LaSiPb (P-62m) | ML-PBEsol with spin–orbit coupling | phonon-limited resistivity at 300 K 68 μΩ cm
Nd4N2Se3 (Pnma) | ML-r2SCAN+rVV10 (remark: without LO-TO splitting) | highest zone-center phonon 622 cm⁻¹
CdF2 (111) grown on InSb (111)A | ML-r2SCAN+rVV10 (remark: this method failed a lab check) | work of separation 0.61 J/m²
Mn5CuAl6 (P2/m) | ML-DFT-PBEsol | phonon-limited resistivity at 300 K 43.3 μΩ cm
Sc4MgAl3 (Pmn21) | ML-DFT (r2SCAN) | bulk modulus 70 GPa
NiTiAs2O6 (Cm) | ML-DFT (r2SCAN) | electronic permittivity 4.62
Pu6Ta4Te9Mo3 (Cmc21) | ML-DFT (r2SCAN) | predicted band gap 0.00 eV
Ti3AlTl4C2 (P-3m1) | ML-DFT (r2SCAN) | plasma frequency 4.50 eV
ZnPt3Te6 (Cmmm), neutral missing Pt atom, Pt-rich | ML-DFT (r2SCAN) | formation energy 1.58 eV
Sr3Pt2Si3 (Cmcm) | ML-DFT (r2SCAN) | formation energy -0.82 eV per atom
Ti5W2 (R-3m) | ML-r2SCAN+rVV10 | predicted band gap 0.00 eV
NiSi2 (111)/ZnGeAs2 (110) Schottky contact | ML-r2SCAN+rVV10 with HSE06 band edges (remark: this method failed a lab check) | electron barrier 0.57 eV
chalcopyrite MgSiSb2, temperature: 300 | ML-DFT (r2SCAN) | mean lattice thermal conductivity with one isotope of each element at 300 K by the Boltzmann equation in r2SCAN 12.2 W/(m K)
Rb5H2AuSe2O9 (P1) | ML-r2SCAN+rVV10 | hole mass 11.7 m_e
strontium pyroniobate(010) surface (Cmcm) | ML-RPBE | adsorption energy of N by RPBE 2.79 eV
Tc (10-10) grown on RbPrSe2 (10-11) | ML-r2SCAN+rVV10 (remark: this method failed a lab check) | work of separation 1.23 J/m²
Sr3PrMg8(PO4)8 (P1) | ML-DFT (r2SCAN) | shear modulus 49 GPa
Al2VO(BO3)2 (R32) | ML-hybrid DFT (HSE06) | predicted band gap 3.67 eV
ZrTa2 (P-3m1) | ML-DFT (r2SCAN) | plasma frequency 5.34 eV
amorphous Hf35.8Sc3.1O30.5N30.5 | ML-DFT (r2SCAN) (remark: a learned potential made the glass) | static dielectric constant 24.9
Na3BP2 (P21/c), Gd-on-Na substitution | ML-r2SCAN with HSE06 band edges (remark: further charges may be stable; 4f levels left out) | transition level above valence band (0/-1) 2.28 eV
C6O10P10F2 (P21/c), neutral missing O atom, O-rich | ML-r2SCAN+rVV10 | formation energy 3.74 eV
body-centered cubic germanium (Im-3m), isolated Ga solute atom | ML-DFT (r2SCAN) | heat of solution from its element 0.26 eV
RbEuMo2O8 (P4/nnc), at 300 K | ML-DFT (r2SCAN) | isotopically pure lattice thermal conductivity 1.64 W/(m K)